Surrogate-model predictions

According to surrogate r2SCAN, the +3 state of Ga_i in In2O3 (Ia-3) (bixbyite) has a migration enthalpy of 1.06 eV.